A fitted model's guesses (not simulated directly).

| compound | symmetry | functional | remark | predicted VBM–CBM gap [eV] |
|---|---|---|---|---|
| BaAgScS2Se | Cmcm | ML-DFT-HSE06 | - | 2.0 |
| Al₅AsTe₂ | Pmn2₁ | ML-DFT-HSE06 | - | 0.0 |
| Sn₃SiO₈ | P3₁21 | ML-DD-r2SCANH with spin-orbit coupling | - | 5.9 |
| Ga2Fe3Sn10Pd10Au15 | Pbam | ML-DFT-HSE06 | - | 0.0 |
| NaInPaCl₆ | P3̄1m | ML-DFT-HSE06 | - | 3.3 |
| CuCrZrSe₄ | P4₁22 | ML-DFT-HSE06 | - | 0.7 |
| Bi₇ScAs₈O₃₂ | C2 | ML-G0W0 with spin-orbit coupling | - | 5.0 |
| FrKNa₄Sb₂ | Pmm2 | ML-DFT-HSE06 | - | 0.8 |
| Lu2TiO3 | Pmm2 | ML-DFT-HSE06 | - | 0.0 |
| Sr₂NiTeO₆ | I4/m | ML-DFT-HSE06 | - | 3.8 |
| NaCaBiMoO₆ | P2₁ | ML-DFT-HSE06 | - | 3.6 |
| Cs2KTlBi2 | P63/mmc | ML-DFT-HSE06 | - | 0.3 |
| CsHgGaTe₃ | P1̄ | an ML model of an optimally tuned hybrid with spin-orbit coupling | - | 2.0 |
| Sr₆Al₃Ga₃Sb₁₀ | P2₁/c | ML-DFT-HSE06 | - | 0.9 |
| TbAgSe₂ | P4̄2₁m | ML-GW (G₀W₀@r2SCAN) | 4f levels left out | 2.1 |
| K3AgI5 | P-62c | ML-DFT-HSE06 | - | 0.1 |
| Ag₂CdGeSe₄ | Pna2₁ | ML-DD-r2SCANH with spin-orbit coupling | - | 1.4 |
| Mn₂CaO₃ | Ibam | ML-DFT-HSE06 | - | 2.8 |
| Cu₅V₃O₁₃ | P2₁/m | ML-DFT-HSE06 | - | 1.6 |
| Lu3GaSe2 | Immm | ML-DFT-HSE06 | - | 0.0 |
| Cu₃Pt₄Sc | I4/mmm | ML-DFT-HSE06 | - | 0.0 |
| Zn7NiTeW7O24 | P4bm | ML-PBE0 | - | 2.6 |
| NiHPO₃·6H₂O | R3 | ML-DFT-HSE06 | - | 6.3 |
| Sr₄ZnO₅ | I4/m | ML-DD-RSH-CAM with spin-orbit coupling | - | 5.4 |